Machine-learning estimates, not calculations

surrogate r2SCAN+rVV10 run on Zr(0001) on top of NaF(001) (rock salt type) (remark: this method failed a lab check: a work of adhesion's change between two substrates) finished: work of separation = 0.59 J/m²
surrogate r2SCAN+rVV10 run on cubic FeRh(110)/tetragonal W5Si3(110) interface finished: work of separation = 4.35 J/m²
surrogate r2SCAN+rVV10 run on hcp Tl(0001)/cubic MgPd(100) interface finished: work of separation = 2.23 J/m²
surrogate r2SCAN+rVV10 run on hexagonal InN(10-10)/tetragonal Cu2CdGeSe4(001) interface finished: work of separation = 1.06 J/m²
surrogate r2SCAN+rVV10 run on Fm-3m Rh2P(110) on I4/mmm TiAl3(001) finished: work of separation = 3.85 J/m²
surrogate r2SCAN+rVV10 run on fcc Pd(111)/monoclinic Ta6S(100) interface finished: work of separation = 4.55 J/m²
surrogate r2SCAN+rVV10 run on I41/amd NbBO4(110) on P63/m PrBr3(11-20) finished: work of separation = 0.22 J/m²
surrogate r2SCAN+rVV10 run on D03 Fe3Al(110)/monoclinic BiScO3(010) interface (remark: this method failed a lab check: work of separation) finished: work of separation = 2.41 J/m²
surrogate r2SCAN+rVV10 run on tetragonal PdHg(101)/tetragonal NbP(001) interface finished: work of separation = 3.18 J/m²
surrogate r2SCAN+rVV10 run on monoclinic CuAl(11-2)/CrB-type TaB(001) interface finished: work of separation = 4.04 J/m²
surrogate r2SCAN+rVV10 run on orthorhombic BaZnF4(010)/tetragonal LaOF(100) interface finished: work of separation = 1.3 J/m²
surrogate r2SCAN+rVV10 run on tetragonal MoSi2(110)/ε-GaSe(0001) interface (remark: this method failed a lab check: work of separation) finished: work of separation = 0.53 J/m²
surrogate r2SCAN+rVV10 run on monoclinic Pt3Si(110)/orthorhombic Si2N2O(100) interface (remark: this method failed a lab check: work of separation) finished: work of separation = 2.58 J/m²
surrogate r2SCAN+rVV10 run on Pnma NiGe(001) on I4/mmm BaO2(110) (remark: this method failed a lab check: work of separation) finished: work of separation = 0.73 J/m²
surrogate r2SCAN+rVV10 run on tetragonal ZrS(001)/tetragonal PtS(101) interface (remark: this method failed a lab check: work of separation) finished: work of separation = 1.84 J/m²
surrogate r2SCAN+rVV10 run on hexagonal Ti3Se4(10-10)/orthorhombic NiGe(011) interface finished: work of separation = 1.44 J/m²
surrogate r2SCAN+rVV10 run on PbFCl-type LaSF(101)/cubic SrO(100) interface finished: work of separation = 0.52 J/m²
surrogate r2SCAN+rVV10 run on TaN(10-11) (P-6m2)/body-centered tetragonal In(001) interface finished: work of separation = 2.77 J/m²
surrogate r2SCAN+rVV10 run on La(001) on top of MoSi2(110) (molybdenum disilicide type) (remark: this method has passed no lab check, and failed one on pairs that react) finished: work of separation = 2.58 J/m²
surrogate r2SCAN+rVV10 run on I4/mmm Pt2Si(100) on P-62m CaP(10-10) (remark: this method failed a lab check: work of separation) finished: work of separation = 2.33 J/m²
surrogate r2SCAN+rVV10 run on hexagonal NiSb(10-11)/trigonal Ge2Sb2Te5(0001) interface (remark: this method failed a lab check: work of separation) finished: work of separation = 1.06 J/m²
surrogate r2SCAN+rVV10 run on I4/mcm Pt3Ge(101) on P4132 Mo3Al2C(100) finished: work of separation = 4.11 J/m²
surrogate r2SCAN+rVV10 run on cubic SnTe(111)/hexagonal BaAgP(11-20) interface finished: work of separation = 1.02 J/m²
surrogate r2SCAN+rVV10 run on body-centered tetragonal In(101)/tetragonal TaTe4(100) interface finished: work of separation = 0.58 J/m²